Rough figures, taken from calculations and perturbed at random.

Going by approximate r2SCAN, the trap level Et − Ev (2+/0) for Cl on S's site next to interstitial H in 2H-MoS2 (P63/mmc) should be 0.08 eV.
For a system consisting of Si on Hf's site next to a vacancy of O in HfSiO4 (I41/amd), the approximate PBE0 trap level Et − Ev (0/1-) is about 5.0 eV.
For the trap level Et − Ev (4-/5-) of La on Hf's site next to W on Hf's site in HfZrO4 (Pc, an ordered alloy) (remark: some electrons of La_Hf–W_Hf(-4) may be the host's own; some electrons of La_Hf–W_Hf(-5) may be the host's own; La_Hf–W_Hf(-5) may not be converged), approximate r2SCAN yields about 4.1 eV.
Method: approximate HSE06; property: trap level Et − Ev (2+/0); structure: the complex formed by Si substituting for Al and Si substituting for Al in θ-aluminum(III) oxide (No. 12); value: 5.60 eV.
For the complex formed by the Ga vacancy and C substituting for Ga in α-gallium mononitride, the approximate r2SCAN trap level Et − Ev (2+/1+) is about -0.68 eV.
